# Machine-learning estimates for known or invented materials (not first-principles results)

ScGa₂–c-BN(110) interface; ML-r2SCAN with HSE06 band edges (remark: this method failed a lab check); Schottky barrier to the conduction band: 2.86 eV
LaPd₃–silicon(110) interface; ML-r2SCAN with HSE06 band edges (remark: this method failed a lab check); Schottky barrier to the conduction band: 0.59 eV
RuSb–aluminum nitride (0001) interface; ML-r2SCAN with HSE06 band edges (remark: this method failed a lab check); Schottky barrier to the conduction band: 1.90 eV
ScNi–InAlAs₂(001) interface; ML-r2SCAN with HSE06 band edges (remark: this method failed a lab check); Schottky barrier to the conduction band: 0.25 eV
Gd on AlN(0001); ML-r2SCAN with HSE06 band edges (remark: this method failed a lab check; 4f levels left out); Schottky barrier to the conduction band: 1.97 eV
Pt2Te3 on BP(001); ML-r2SCAN with HSE06 band edges (remark: this method failed a lab check); Schottky barrier to the conduction band: 1.20 eV
Ta3Sn on AlN(10-10); ML-r2SCAN with HSE06 band edges (remark: this method failed a lab check); Schottky barrier to the conduction band: 2.61 eV
Hf₅Si₃–InGaP₂(110) interface; ML-r2SCAN with HSE06 band edges (remark: this method failed a lab check); Schottky barrier to the conduction band: 0.77 eV
LaGa₂–gallium antimonide (110) interface; ML-r2SCAN with HSE06 band edges (remark: this method failed a lab check); Schottky barrier to the conduction band: 0.28 eV
ZrNi–c-BN(001) interface; ML-r2SCAN with HSE06 band edges (remark: this method failed a lab check); Schottky barrier to the conduction band: 3.44 eV
iron–aluminum nitride (0001) interface; ML-r2SCAN with HSE06 band edges (remark: this method failed a lab check); Schottky barrier to the conduction band: 2.78 eV
TiNi2Ga on c-BN(001); ML-r2SCAN with HSE06 band edges (remark: this method failed a lab check); Schottky barrier to the conduction band: 3.08 eV
RhBi2 on AlGaAs2(001); ML-r2SCAN with HSE06 band edges (remark: this method failed a lab check); Schottky barrier to the conduction band: 1.02 eV
Gd₅Si₃–diamond(001) interface; ML-r2SCAN with HSE06 band edges (remark: this method failed a lab check; 4f levels left out); Schottky barrier to the conduction band: 4.23 eV
Nb₃Te–aluminum nitride (10-10) interface; ML-r2SCAN with HSE06 band edges (remark: this method failed a lab check); Schottky barrier to the conduction band: 2.54 eV
YGa₆–β-Ga₂O₃(100) interface; ML-r2SCAN with HSE06 band edges (remark: this method failed a lab check); Schottky barrier to the conduction band: 0.15 eV